# Predictions of a model fitted to DFT for possibly hypothetical materials (not calculations)

[ML-r2SCAN with HSE06's shift] amorphous TiO₂-Al₂O₃-ZrO₂ (molar ratio 67.9:23.5:8.6) (remark: a learned potential made the glass; this method failed a lab check): predicted Tauc gap = 4.16 eV
[ML-r2SCAN] amorphous Si₀.₅₇Sc₀.₂₇Sr₀.₁₆O₁.₂N₀.₃₄ (remark: a learned potential made the glass): formation energy = -2.77 eV/atom
[ML-r2SCAN] P₃PdPt₅BrO₁₄ (space group I2₁2₁2₁): hole mass = 2.33 m_e
[ML-r2SCAN] YCrOTe₂ (space group C2/m) (remark: without LO-TO splitting): top optical phonon = 470 cm-1
[ML-r2SCAN] lithium hexafluoroaurate (space group R3̄): static permittivity = 5.33
[ML-r2SCAN on a learned potential's paths] Ba3Al3N5 (space group P213), Ba migration by the vacancy mechanism, charge: 3, path: the easiest: migration barrier = 1.08 eV
[ML-r2SCAN+rVV10] ordered Al₀.₅Ga₀.₅Se (space group Pmc2₁): hole mass = 0.56 m_e
[an ML model of a dielectric-dependent hybrid + spin-orbit coupling] La₀.₅Bi₀.₅ScO₃/SrHf₀.₂₅Ti₀.₇₅O₃ interface (substrate: Ba₀.₅Pb₀.₅Zr₀.₅Ge₀.₅O₃(001)) (remark: this method failed a lab check): electron barrier from the first layer into the second = -0.85 eV
[ML-r2SCAN] Ti2TaIn (space group P4/mmm): plasma frequency = 3.39 eV
[ML-r2SCAN] Ag₂Si₄O₉(101̄1) surface (space group P6₃/m): surface energy = 1.16 J/m2
[ML-HSE06 + spin-orbit coupling] ZnSe0.9375Te0.0625/InAs on InAs(110) (remark: this method failed a lab check): electron barrier from the first layer into the second = -0.44 eV
[ML-r2SCAN+rVV10 with HSE06 band edges] Cu(111) contact to monolayer TiS₃ (remark: this method failed a lab check): electron barrier = 0.19 eV
[ML-r2SCAN] ZrMoO₄ (space group Cmmm): plasma frequency = 1.63 eV
[ML-r2SCAN] amorphous Al55Si39La6 oxide (remark: a learned potential made the glass): formation energy = -3.08 eV/atom
[ML-r2SCAN] Li₂LaTm₄AlS₁₀ (space group I4̄2m): shear modulus = 39.5 GPa
[ML-r2SCAN with HSE06 band edges] ErAu/Ge(111) (remark: this method failed a lab check; 4f levels left out): electron barrier = 0.34 eV
[ML-r2SCAN] Tl₃HgZn₂F₉ (space group P3₂21), neutral F-site vacancy, F-rich: defect formation energy = 3.91 eV
[ML-HSE06] PaI2Cl2 (space group Immm): electronic permittivity = 4.03
[ML-r2SCAN] Mg solute in Ti at 400 K: free energy of segregation to grain boundaries = -0.17 eV
[ML-r2SCAN+rVV10] BaCaMgSc₂O₆ (space group R3): shear modulus = 73 GPa
[ML-r2SCAN and PBEsol+U] TaCrPbO6 (space group P42nm): static permittivity = 21.9
[ML-r2SCAN] TaCrMn (space group Imma): phonon-limited resistivity at 300 K = 57 μΩ cm
[ML-r2SCAN+U and HSE06] thallium formate (space group Pnna): static permittivity = 12.5
[ML-HSE06 + spin-orbit coupling] GaSb/Hg0.125Mg0.875S0.6875Te0.3125 on GaSb(110) (remark: this method failed a lab check): electron barrier from the first layer into the second = -0.12 eV